Surrogate-model predictions

compound	space group	system	theory	remark	result
bixbyite In2O3	-	Ti substituting for In in the first coordination shell of substitutional Mo on the In site	ML-HSE06	-	binding energy associated with Mo_In(+2) + Ti_In(+1) → Mo_In–Ti_In(+3) -0.54 eV
YOF	-	interstitial Sb atom [+5], rhombohedral	surrogate HSE06	-	long-range migration barrier 2.9 eV
Al2O3	R-3c	vacancy-mediated niobium diffusion, corundum, on Al's site, paired with a vacancy of Al, charge -1	ML-r2SCAN	-	migration barrier 2.75 eV
cubic GaAs	-	Cu on the Ga sublattice paired with the Na-on-Ga substitution at nearest-neighbour distance	ML-predicted HSE06	shallow levels aren't counted	ε(-3/-4) measured down from the conduction band edge 0.07 eV
rock-salt MgO	-	I on O's site next to interstitial H	ML-predicted HSE06	-	reaction energy gain for I_O(+1) + H_i(+1) → I_O–H_i(+2) 0.05 eV
wurtzite ZnO	P63mc	single As atom replacing O in the first coordination shell of C on the O sublattice	ML-HSE06	-	binding energy (positive if they attract) (As_O(+1) + C_O(+2) → As_O–C_O(+3)) 2.18 eV
cuprite Cu2O	-	one Zn atom in place of a host Cu atom immediately neighbouring the Y-on-Cu substitution	surrogate HSE06	shallow levels aren't counted	ε(+2/+1) above the valence band maximum 0.86 eV
SiO2	-	N in interstitial configuration, q = +1, α-quartz	surrogate HSE06	-	activation energy for migration 1.59 eV
monoclinic ZrO2	P21/c	Mn_Zr substitutional defect in the first coordination shell of a vacant Zr site	ML-HSE06	shallow levels aren't counted	transition level for -2/-3 relative to the VBM 2.13 eV
germanium	-	Pt-on-Ge substitution directly beside a single N atom replacing Ge	estimated HSE06	-	charge-neutral pair binding energy 1.25 eV
fluorite CaF2	-	complex of aluminum replacing a calcium atom and phosphorus in place of one fluorine atom	ML-HSE06	shallow levels aren't counted	energy of the +5/+3 transition below the conduction band bottom 6.71 eV
monoclinic HfO2	-	nearest-neighbour configuration of an extra O atom between lattice sites and Hf at an interstitial site	ML-HSE06	shallow levels aren't counted	ε(-2/-3) − E_V 5.67 eV
diamond cubic Si	-	first-neighbour pair formed by substitutional Au on the Si site and Pd occupying one Si site	surrogate HSE06	shallow levels aren't counted	+1/0 level, VBM-referenced 0.33 eV
wurtzite BeO	P63mc	Fe occupying one Be site in the first coordination shell of the Ge-on-Be substitution	surrogate HSE06	shallow levels aren't counted	ε(+2/0) referenced to the valence band edge 4.9 eV
InGaZnO4	P2/m	P in place of one Zn atom paired with an extra, interstitial O atom, an ordered alloy	estimated HSE06	shallow levels aren't counted	+3/+1 level below the conduction band minimum 1.68 eV
GeO2	-	B on interstitial sites with charge +1, α-quartz	estimated r2SCAN	-	migration energy 1.51 eV